Values estimated by a neural network for known or invented materials:

With ML-DFT (r2SCAN), we obtain for monoclinic NH in P21/c a bulk modulus K of 18.8 GPa.
With ML-DFT (r2SCAN), we obtain for Ca4Li2ZnSi5 in Pm a bulk modulus K of 54 GPa.
With ML-DFT (r2SCAN), we obtain for tetragonal ScHf2Ni3 in P4/mmm a bulk modulus K of 141 GPa.
With ML-r²SCAN+rVV10, we obtain for orthorhombic Zr5ZnP2 in Cmcm a bulk modulus K of 136 GPa.